The following values are all machine-learning estimates of the named functional's results, rather than calculations or measurements. Some random noise has been added.

Note on the HfSi2 (C49)/Ge(110) heterointerface hosting P substituting for Ge (remark: an idealized interface): bulk-to-interface segregation energy with ML-predicted r2SCAN is -1.3 eV.
This section concerns the nearest-neighbour configuration of a vacancy on the W sublattice and Li substituting for W in monolayer WSe2, whose binding energy (separated minus paired, all defects neutral) in ML-predicted HSE06 is 0.9 eV.
For the nearest-neighbour pair of the Cu interstitial and interstitial F in 4H-SiC, we find the ML-predicted HSE06 pair dissociation energy (energy needed to split the neutral pair into isolated neutral defects) to be 2.2 eV.
ML-predicted r2SCAN+rVV10 | Sb(0001) in contact with cubic perovskite-type KMgF3(110) across an interface containing 3.8 O atoms per square nanometre (remark: this method failed a lab check: a work of adhesion's change between two substrates) | relaxed work of adhesion | 0.33 J/m²
Within ML-predicted r2SCAN, the interfacial dopant segregation energy for the C_i defect located at the Si(110)/W (bcc) boundary (remark: an idealized interface) comes to -2.2 eV.
Note on an extra C atom between lattice sites as a nearest neighbour of Zr occupying one Si site in SiGe, ordered as zinc blende (the real alloy is random): binding energy (cost of moving the two defects far apart, all species neutral) with ML-predicted HSE06 is 1.9 eV.
Our ML-predicted r2SCAN+rVV10 estimate of the interfacial work of separation (both surfaces relaxed, impurity retained by the one that binds it more strongly) for Li(110) on B-ended aluminium diboride-type TiB2(0001) with 2.5e14 atoms/cm² of Ti trapped beneath the film (remark: this method has passed no lab check, and failed one on pairs that react) is 3.9 J/m².
ML-predicted HSE06 puts the pair binding energy (energy of the isolated neutral defects minus that of the neutral pair) for a single vanadium interstitial and a single Re atom replacing In on neighbouring sites in crystalline InGaZnO4, with Ga and Zn ordered in rows at about 2.3 eV.
For a system consisting of one C atom in an interstitial position placed at the YPt2-on-Ge(001) interface (remark: an idealized interface), the ML-predicted r2SCAN interfacial dopant segregation energy is -2.4 eV.
Here the binding energy (cost of moving the two defects far apart, all species neutral) for interstitial H with the Cr_Zn substitutional defect as its nearest neighbour in ZnO is given by ML-predicted HSE06 as 0.48 eV.
As for NiAl(110)/B-ended aluminium diboride-type YB2(0001) with O impurities at 1.4e15 cm⁻² between film and substrate (remark: this method has passed no lab check, and failed one on pairs that react), the work of adhesion (energy per area to part the interface into relaxed surfaces, leaving the impurity where the energy is lower) with ML-predicted r2SCAN+rVV10 comes out at 0.81 J/m².
Within the ML-predicted HSE06 approximation, the pair binding strength (energy by which the neutral pair lies below its separate neutral constituents) for the 1NN complex of B occupying one Si site with the Zn-on-Si substitution in silicon takes the value 0.4 eV.
Method: ML-predicted HSE06; property: sequential binding energy (energy with which the preformed neutral cluster holds one further neutral interstitial); structure: a vacancy whose nearest neighbours include one Sb in germanium with an interstitial Mn atom attached; value: 3.5 eV.
Within the ML-predicted HSE06 approximation, the neutral binding energy (referenced to the two isolated neutral defects, positive if pairing is favoured) for Ta at an interstitial site immediately neighbouring interstitial F in hafnon, HfSiO4 takes the value 5.8 eV.
Our ML-predicted HSE06 estimate of the pairwise binding energy for one N atom in an interstitial position paired with the H interstitial at nearest-neighbour distance in HfO2 (P21/c) (remark: all defects neutral) is 4.2 eV.
ML-predicted r2SCAN | Au(111) bonded to NbN(001) (rock salt structure) with 11.3 P atoms per square nanometre in between (remark: not checked against measurements) | relaxed adhesion energy (work per area to split the interface, minimized over which surface keeps the impurity) | 0.68 J/m²
